Machine-learning estimates, not calculations

With ML-estimated r2SCAN+rVV10, we obtain for Ta2AlC(0001)/InP(110) (remark: this method failed a lab check: work of separation) a work per unit area to separate the interface into two free surfaces of 3.01 J m-2.
Calculations on P63/mmc Hf(10-10) on Fm-3m SnF3(100) with ML-estimated r2SCAN+rVV10 (remark: this method failed a lab check: work of separation) yield a work per unit area to separate the interface into two free surfaces of 3.22 J m-2.
With ML-estimated r2SCAN+rVV10, we obtain for K(110)/Mo2C(110) (ζ-Fe2N structure) (remark: this method has passed no lab check, and failed one on pairs that react) a reversible work per unit area to separate the interface into two free surfaces of 1.06 J m-2.
Calculations on PtCoO2(01-12)/TmAu(110) with ML-estimated r2SCAN+rVV10 yield a work per unit area to separate the interface into two free surfaces of 3.32 J m-2.
Calculations on Mg2SiO4(100)/Cu2CdSiS4(110) with ML-estimated r2SCAN+rVV10 yield a work per unit area to separate the interface into two free surfaces of 0.64 J m-2.
With ML-estimated r2SCAN+rVV10, we obtain for InSe(0001) [P-6m2]/BiInO3(010) a work per unit area to separate the interface into two free surfaces of 0.31 J m-2.
With ML-estimated r2SCAN+rVV10, we obtain for Fm-3m Rh(110) on P63/mcm Y5Ge3(10-10) a work per unit area to separate the interface into two free surfaces of 4.5 J m-2.
Calculations on Hf(0001)/K2Te(111) with ML-estimated r2SCAN+rVV10 (remark: this method failed a lab check: work of separation) yield a work per unit area to separate the interface into two free surfaces of 0.66 J m-2.
Calculations on R-3m NaYS2(0001) on Fm-3m Li2S(111) with ML-estimated r2SCAN+rVV10 yield a work per unit area to separate the interface into two free surfaces of 0.69 J m-2.
With ML-estimated r2SCAN+rVV10, we obtain for V3Sb(110)/OsSi(100) (remark: this method failed a lab check: work of separation) a work per unit area to separate the interface into two free surfaces of 5.59 J m-2.
With ML-estimated r2SCAN+rVV10, we obtain for Ru(0001)/YZn(111) a work per unit area to separate the interface into two free surfaces of 3.6 J m-2.
With ML-estimated r2SCAN+rVV10, we obtain for Na4OI2(001)/BaNiF6(10-10) a work per unit area to separate the interface into two free surfaces of 0.46 J m-2.